# Surrogate-model predictions for real and hypothetical materials

Calculations on amorphous Ti55Nb23La22 oxide with ML-DFT-r2SCAN (remark: a learned potential made the glass) yield a static dielectric constant ε0 of 27.8.
Calculations on BaCaBeAsP in P-1 with ML-r²SCAN and r²SCAN+rVV10 yield a low-frequency dielectric constant of 16.7.
Calculations on a Zr3Au/SiGe (001) stack with ML-DFT-r2SCAN yield an interface energy per unit area of -0.59 J/m².
With ML-r²SCAN with HSE06's shift, we obtain for Y0.39Hf0.38La0.23O0.935N0.503 glass (remark: a learned potential made the glass; this method failed a lab check) an estimated Tauc gap of 3.39 eV.
Calculations on the (010) surface of Cu6Zn2In in Fmmm with ML-r²SCAN+rVV10 yield a work function Φ of 4.66 eV.
With ML-r²SCAN+rVV10, we obtain for C14H17FMn2O2S in P21 a formation energy per atom of -0.23 eV atom⁻¹.
Calculations on the (0001) face of TlSrIO6 in P312 with ML-DFT-r2SCAN yield a γ_surf of 0.76 J/m².
With ML-HSE06 + SOC, we obtain for the junction between In0.3125Al0.6875As0.9375P0.0625 and Zn0.375Mg0.625Te, strained to CdTe (110) (remark: this method failed a lab check) a conduction band offset Ec(Zn0.375Mg0.625Te) − Ec(In0.3125Al0.6875As0.9375P0.0625) of 1.25 eV.